Machine-learning estimates for known or invented materials (not calculations):

ML-DFT-r2SCAN run on LiBiO2 (#160) finished: static dielectric constant κ = 30.4
ML-r²SCAN, quasi-harmonic to first order run on LaAt2P2 (#164) finished: α_V/3 at room temperature (r2SCAN) = 16.7 ×10⁻⁶ K⁻¹